{"compound": "I41/a NbO2 (100) deposited on R-3c InF3 (01-12)", "method": "ML-r2SCAN+rVV10", "remark": "this method failed a lab check", "work of separation [J/m²]": 1.47}
{"compound": "P-3m1 MgI2(0001) on Fdd2 Sr3P4(100)", "method": "ML-r2SCAN+rVV10", "remark": "this method failed a lab check", "work of separation [J/m²]": 0.22}
{"compound": "C2/m In2Si2O7 (110) deposited on P63/mmc AuSn (10-11)", "method": "ML-r2SCAN+rVV10", "remark": "this method failed a lab check", "work of separation [J/m²]": 0.96}
{"compound": "P21/c SrBiO3 (010) deposited on I-42d CuInSe2 (110)", "method": "ML-r2SCAN+rVV10", "remark": "this method failed a lab check", "work of separation [J/m²]": 1.21}
{"compound": "R-3m NaYS2 (0001) deposited on Cmce Bi2TeO6 (010)", "method": "ML-r2SCAN+rVV10", "remark": "this method failed a lab check", "work of separation [J/m²]": 0.67}
{"compound": "I4/mmm Hf3Te2(001) on Fm-3m Ir(111)", "method": "ML-r2SCAN+rVV10", "remark": "this method failed a lab check", "work of separation [J/m²]": 1.51}
{"compound": "Pm-3m PdCu3 (110) deposited on Fm-3m HoTe (100)", "method": "ML-r2SCAN+rVV10", "remark": "this method failed a lab check", "work of separation [J/m²]": 2.15}
{"compound": "Fm-3m Ag (100) deposited on Fd-3m Ag2MoO4 (110), lattice match 2", "method": "ML-r2SCAN+rVV10", "remark": "this method failed a lab check", "work of separation [J/m²]": 1.21}
{"compound": "Fm-3m Li2S (111) deposited on R-3c TeO3 (11-20), lattice match 2", "method": "ML-r2SCAN+rVV10", "remark": "this method failed a lab check", "work of separation [J/m²]": 1.29}
{"compound": "Fm-3m Co2MnSi (111) deposited on F-43m AlP (110)", "method": "ML-r2SCAN+rVV10", "remark": "this method failed a lab check", "work of separation [J/m²]": 2.86}
{"compound": "Fm-3m Pt(111) on Fm-3m Cr(111)", "method": "ML-r2SCAN+rVV10", "remark": "this method failed a lab check", "work of separation [J/m²]": 5.34}
{"compound": "P2/c ScNbO4 (110) deposited on Fd-3m Si (100)", "method": "ML-r2SCAN+rVV10", "remark": "this method failed a lab check", "work of separation [J/m²]": 1.24}
{"compound": "Fm-3m MgO(100) on P-3m1 MgAl2C2(0001)", "method": "ML-r2SCAN+rVV10", "remark": "this method failed a lab check", "work of separation [J/m²]": 1.15}
{"compound": "I-43d Cu15Si4 (100) deposited on P-62m CaAgAs (10-10)", "method": "ML-r2SCAN+rVV10", "remark": "this method failed a lab check", "work of separation [J/m²]": 2.18}
{"compound": "Fm-3m PbS (110) deposited on I41/amd SrCu2O2 (100)", "method": "ML-r2SCAN+rVV10", "remark": "this method failed a lab check", "work of separation [J/m²]": 0.95}
{"compound": "F-43m GaAs(110) on P21 HfZrO4(001) [ferroelectric hafnia (100)]", "method": "ML-r2SCAN+rVV10", "remark": "this method failed a lab check", "work of separation [J/m²]": 0.72}
{"compound": "Im-3m Li (111) deposited on Fd-3m LiZn (111)", "method": "ML-r2SCAN+rVV10", "remark": "this method failed a lab check", "work of separation [J/m²]": 1.21}
{"compound": "Pm-3m RbAu(110) on P-6m2 WC(10-10)", "method": "ML-r2SCAN+rVV10", "remark": "this method failed a lab check", "work of separation [J/m²]": 1.29}
{"compound": "Fm-3m NaBr (100) deposited on P21/c As2S3 (010)", "method": "ML-r2SCAN+rVV10", "remark": "this method failed a lab check", "work of separation [J/m²]": 0.22}
{"compound": "P21/m TaSe3 (001) deposited on Fm-3m SrF2 (111), lattice match 3", "method": "ML-r2SCAN+rVV10", "remark": "this method failed a lab check", "work of separation [J/m²]": 0.26}
{"compound": "Pm-3n W (111) deposited on Pmmn Cu3Sn (021), lattice match 4", "method": "ML-r2SCAN+rVV10", "remark": "this method failed a lab check", "work of separation [J/m²]": 4.06}
{"compound": "P4/mcc NbTe4 (100) deposited on Pnma Sb2Se3 (100), lattice match 2", "method": "ML-r2SCAN+rVV10", "remark": "this method failed a lab check", "work of separation [J/m²]": 0.23}
{"compound": "Fd-3m SrPd2 (100) deposited on P6/mmm YGa2 (10-11)", "method": "ML-r2SCAN+rVV10", "remark": "this method failed a lab check", "work of separation [J/m²]": 2.38}
{"compound": "Fm-3m Pt (111) deposited on I-42d ZnSiAs2 (110), lattice match 2", "method": "ML-r2SCAN+rVV10", "remark": "this method failed a lab check", "work of separation [J/m²]": 2.75}